Surrogate-model predictions

estimated r2SCAN+rVV10 run on BiSe2(100) (C2/m) on an AgLaOS(001) (P4/nmm) substrate finished: W_sep = 1 J m⁻²
estimated r2SCAN+rVV10 run on Pt2B(0001) (P63/mmc) on a Ti3SiC2(0001) (P63/mmc) substrate finished: W_sep = 6.1 J m⁻²
estimated r2SCAN+rVV10 run on Zr3Te(110) (I-4) on a RbLuO2(0001) (R-3m) substrate (remark: this method failed a lab check: work of separation) finished: W_sep = 0.4 J m⁻²
estimated r2SCAN+rVV10 run on Fm-3m CoSi2(110) on P63/mmc MoS2(0001) (remark: this method failed a lab check: work of separation) finished: W_sep = 0.5 J m⁻²